crystal, symmetry, system, method, remark, result
Ni2(SeO3)2(SeO4), Cmc21, point defect Co_Ni, ML-hybrid DFT (HSE06), further charges may be stable, acceptor ionization energy (0/-1) 3.45 eV
K3MnZnSbF11, Cm, -, ML-hybrid DFT (HSE06), -, estimated E_gap 3.81 eV
monolayer α-In2Se3 (octahedral In down) on Ag(111), -, -, ML-r²SCAN+rVV10 with HSE06 band edges, this method failed a lab check, electron injection barrier -0.55 eV
Ti3Pt on amorphous ZrO2, -, -, ML-DFT (r2SCAN), a learned potential made the glass; this method failed a lab check, effective workfunction Φ_eff 3.78 eV
MgNiMnO4, P1, -, ML-DFT (r2SCAN), -, bulk elastic modulus 169 GPa
CaCu5-type ThIr5(0001) deposited on tetragonal copper gallium telluride (103), -, -, ML-r²SCAN+rVV10 with HSE06 band edges, this method failed a lab check, electron injection barrier 0.79 eV
melt-quenched amorphous Te0.51As0.49, -, -, ML-hybrid DFT (HSE06), a learned potential made the glass, estimated band gap (tail states excluded) 1.35 eV
amorphous H47K39Mo14 oxide, -, -, ML-DFT (r2SCAN), a learned potential made the glass, zero-frequency dielectric constant 8.0
CuTa2Te4, Pm, (100) slab, ML-r²SCAN+rVV10, -, vacuum work function 4.67 eV
SrScCoO4, I4mm, -, ML-hybrid DFT (HSE06), -, estimated E_gap 2.94 eV
film of cubic calcium(111) on rhombohedral MgPSe3(0001), -, -, ML-r²SCAN+rVV10, this method failed a lab check, ideal work of separation 2.59 J/m2
Pd(111) on Ta3N5(011) (pseudobrookite structure), -, -, ML-r²SCAN+rVV10 with HSE06 band edges, -, electron injection barrier 0.52 eV